Machine-learning estimates, not calculations

NiMnSb (111) (F$\bar{4}$3m) on a Ti$_3$AlN (100) (Pm$\bar{3}$m) substrate was studied in surrogate r2SCAN+rVV10, where its work of separation equals 3.08 J/m².
Within surrogate r2SCAN+rVV10, OsAl$_2$ (101) (I4/mmm) on a ZrMo$_2$O$_8$ (11$\bar{1}$) (C2/c) substrate is found to have a work of separation of 1.9 J/m².
PtSn$_2$ (111) (Fm$\bar{3}$m) on a ZrTe (10$\bar{1}$0) (P$\bar{6}$m2) substrate was studied in surrogate r2SCAN+rVV10, where its work of separation equals 0.59 J/m².
Within surrogate r2SCAN+rVV10, Cs$_2$ZrCl$_6$ (100) (Fm$\bar{3}$m) on a Na$_3$OCl (100) (Pm$\bar{3}$m) substrate is found to have a work of separation of 0.22 J/m².
Co (10$\bar{1}$0) (P6$_3$/mmc) on an AlN (10$\bar{1}$0) (P6$_3$mc) substrate was studied in surrogate r2SCAN+rVV10 (remark: this method failed a lab check: work of separation), where its work of separation equals 2.28 J/m².
Within surrogate r2SCAN+rVV10, P4/mmm FePt(101) on P3221 SiO2(10-10) (remark: this method failed a lab check: work of separation) is found to have a work of separation of 2.06 J/m².
Within surrogate r2SCAN+rVV10, Nb$_3$Au (100) (Pm$\bar{3}$n) on a La$_2$Sn$_2$O$_7$ (100) (Fd$\bar{3}$m) substrate (remark: this method failed a lab check: work of separation) is found to have a work of separation of 3.57 J/m².
Within surrogate r2SCAN+rVV10, BiI$_3$ (01$\bar{1}$2) (R$\bar{3}$) on a RbAgO (110) (I4/mmm) substrate is found to have a work of separation of 0.34 J/m².
Within surrogate r2SCAN+rVV10, HfMo$_2$ (111) (Fd$\bar{3}$m) on a CaSnF$_6$ (01$\bar{1}$2) (R$\bar{3}$) substrate (remark: this method failed a lab check: work of separation) is found to have a work of separation of 2.49 J/m².
Sb$_2$Se$_3$ (100) (Pnma) on a RbBr (110) (Fm$\bar{3}$m) substrate was studied in surrogate r2SCAN+rVV10, where its work of separation equals 0.17 J/m².
TaSi$_2$ (0001) (P6$_4$22) on a RuAl (111) (Pm$\bar{3}$m) substrate was studied in surrogate r2SCAN+rVV10, where its work of separation equals 5.26 J/m².
Within surrogate r2SCAN+rVV10, R-3m BaTiF6(10-10) on Fm-3m MgS(100) is found to have a work of separation of 0.5 J/m².
Within surrogate r2SCAN+rVV10, AgMg (110) bonded to Si-terminated FeSi-structured CoSi (111) (remark: this method has passed no lab check, and failed one on pairs that react) is found to have a work of separation of 2.52 J/m².
Within surrogate r2SCAN+rVV10, Fm-3m LiBr(110) on Pnma LaCrO3(100) is found to have a work of separation of 1.32 J/m².
Zr$_3$Te (100) (I$\bar{4}$) on a BaMoO$_3$ (100) (Pm$\bar{3}$m) substrate was studied in surrogate r2SCAN+rVV10, where its work of separation equals 3.04 J/m².
Within surrogate r2SCAN+rVV10, Pm-3m ScRh3(100) on Cmc21 SrBi2Ta2O9(100) (remark: this method failed a lab check: work of separation) is found to have a work of separation of 2.89 J/m².